Neural-network predictions for possibly hypothetical materials (not first-principles results).

Task: estimate the ML-r2SCAN with HSE06 band edges result for Er5Si3 on Si(111) (remark: this method failed a lab check; 4f levels left out).
Answer: φ_Bn 0.3 eV

Task: estimate the ML-HSE06 result for monoclinic CdLuAsSe (#5).
Answer: estimated electronic band gap 1.5 eV

Task: estimate the ML-r2SCAN+rVV10 with HSE06 band edges result for the Ti(0001)/TiO2(100) (P42/mnm) contact (remark: this method failed a lab check).
Answer: φ_Bn 0.4 eV

Q: What does ML-r2SCAN+rVV10 give for orthorhombic BeBa2Sb2 (#36)?
A: The ΔH_f is -0.9 eV/atom.

Task: estimate the ML-r²SCAN result for tetragonal Th2SbN2 (#139).
Answer: bulk modulus K 71 GPa

Q: What does ML-r²SCAN give for K solute in Mo at 900 K?
A: The intergranular segregation free energy is -2.2 eV.

Q: What does ML-r2SCAN+rVV10 with HSE06 band edges give for the HfIr3(110)/Bi2O2Se(103) contact (remark: this method failed a lab check)?
A: The φ_Bn is -0.3 eV.

Task: estimate the ML-r²SCAN result for a film of crystalline WZrN2 on a-ZrO2, with 7 O/nm² at the interface (remark: a learned potential made the glass; this method failed a lab check).
Answer: effective work function 4.4 eV

Q: What does ML-r2SCAN with HSE06 band edges give for an Al monovacancy in orthorhombic AlLiCs2Sb2 (#72) (under the most favorable growth conditions for the defect) (remark: further charges may be stable)?
A: The defect formation energy at mid-gap is 1.3 eV.

Task: estimate the ML-r²SCAN result for amorphous Ta0.65P0.3Si0.05 (remark: a learned potential made the glass; the modulus is about 15% above a fully relaxed glass's).
Answer: Young's modulus 200 GPa

Task: estimate the ML-HSE06 result for the monoclinic C13H12O2S2(30-2) surface (#4) (from the bulk band edges).
Answer: ionisation energy 5.8 eV

Task: estimate the ML-r2SCAN+D3 result for amorphous Si20Sb6Se74 (remark: a learned potential made the glass).
Answer: per-atom formation energy -0.2 eV/atom

Q: What does ML-r2SCAN+rVV10 with HSE06 band edges give for a Ta2Se contact to monolayer MoTe2 (remark: this method failed a lab check)?
A: The φ_Bn is 0.3 eV.

Task: estimate the ML-r²SCAN result for largely disordered Al3Ir on amorphous HfSiO4 with 2 O/nm² between them (remark: a learned potential made the glass).
Answer: unrelaxed interfacial separation energy per unit area 2.1 J/m^2

Task: estimate the ML-RPBE result for the monoclinic In2Pt7U(100) surface (#12).
Answer: energy of adsorption of OH (GGA-RPBE) 0.3 eV

Q: What does ML-TASK give for monoclinic GaBaN (#12)?
A: The estimated electronic band gap is 0.0 eV.